Estimates, from a fitted model

For each compound: ML-estimated energy of formation [eV/at.]; ML-estimated thermal conductivity [W/(m K)]; ML-estimated bulk modulus [GPa]; ML-estimated melting point [kelvins]; ML-estimated characteristic Debye temperature [K]
NbAl0.71Cu1.29, -0.26 18.1 161 1600 376
Nb2S9, -0.66 3.30 18.0 820 217
NdCoO0.7462S2.2388, -1.72 1.98 84 1400 303
Mg3MoCl12, -1.59 1.21 14.6 520 207
CsKSb2IF11, -2.45 1.00 15.7 630 167
Ba3PN, -0.96 1.06 34.7 1300 176
CeAl8Cu4, -0.32 29.4 109 1400 437
trigonal Hg3AsCl3 [P-3m1, #164], -0.57 0.370 23.2 500 123